Surrogate-model predictions

Calculations on CoSi2 (111) [Fm-3m] on top of BaS (100) [Fm-3m] with ML-predicted r²SCAN+rVV10 (remark: this method failed a lab check: work of separation) yield a work of separation of 0.75 J/m².
Calculations on Fe (100) [Im-3m] on top of Ba2PbO4 (110) [I4/mmm] with ML-predicted r²SCAN+rVV10 (remark: this method failed a lab check: work of separation) yield a work of separation of 2.26 J/m².
With ML-predicted r²SCAN+rVV10, we obtain for Ba2Nb5O9 (001) [P4/mmm] on top of ZrC (100) [Fm-3m] a work of separation of 1.3 J/m².
With ML-predicted r²SCAN+rVV10, we obtain for YSi (010) [Cmcm] on top of NiSb (10-10) [P63/mmc] a work of separation of 1.94 J/m².
With ML-predicted r²SCAN+rVV10, we obtain for Ti5Al2C3 (0001) [R-3m] on top of MgAu (110) [Pm-3m] a work of separation of 3.24 J/m².
Calculations on Ti3AlC2 (0001) [P63/mmc] on top of NaCl (100) [Fm-3m] with ML-predicted r²SCAN+rVV10 (remark: this method failed a lab check: work of separation) yield a work of separation of 0.59 J/m².
Calculations on NiSb (10-10) [P63/mmc] on top of HfZrO4 (10-2) [P21] [ferroelectric hafnia (210)] with ML-predicted r²SCAN+rVV10 (remark: this method failed a lab check: work of separation) yield a work of separation of 0.61 J/m².
Calculations on Nb4N5 (001) [I4/m] on top of Ba2ZnSb2 (010) [Ibam] with ML-predicted r²SCAN+rVV10 (remark: this method failed a lab check: work of separation) yield a work of separation of 1.24 J/m².
Calculations on Cu6Sn5 (110) [C2/c] on top of NdCd (110) [Pm-3m] with ML-predicted r²SCAN+rVV10 yield a work of separation of 2.11 J/m².
Calculations on Nb3B2 (110) [P4/mbm] on top of In4Te3 (010) [Pnnm] with ML-predicted r²SCAN+rVV10 (remark: this method failed a lab check: work of separation) yield a work of separation of 1.82 J/m².
Calculations on InP (110) [F-43m] on top of Xe (100) [Fm-3m] with ML-predicted r²SCAN+rVV10 yield a work of separation of 0.14 J/m².
Calculations on Ca2Ge (100) [Pnma] on top of HgCdTe2 (001) [P-4m2] [zincblende (100)] with ML-predicted r²SCAN+rVV10 yield a work of separation of 1.28 J/m².